crystal & functional & remark & work of separation [J/m²] \\
\hline
iridium (001) on top of barium tungstate (101) & ML-r2SCAN+rVV10 & this method failed a lab check & 0.77 \\
potassium (110) on top of yttrium fluoride (001) & ML-r2SCAN+rVV10 & this method failed a lab check & 0.53 \\